Estimated by a model fitted to DFT

ML-predicted r2SCAN+rVV10 run on Cr₃C₂ (001) [Pnma] grown on CuAlTe₂ (001) [I-42d] (remark: this method failed a lab check: work of separation) finished: W_sep = 2.05 J m⁻²
ML-predicted r2SCAN+rVV10 run on Pt (100) [Fm-3m] grown on PtSe₂ (0001) [P-3m1] finished: W_sep = 1.82 J m⁻²
ML-predicted r2SCAN+rVV10 run on P63/mmc Zr(0001) on I4/mmm Li2CN2(101) (remark: this method failed a lab check: work of separation) finished: W_sep = 0.86 J m⁻²
ML-predicted r2SCAN+rVV10 run on P21/c MoO2(100) on R-3m KDyS2(10-14) (remark: this method failed a lab check: work of separation) finished: W_sep = 0.85 J m⁻²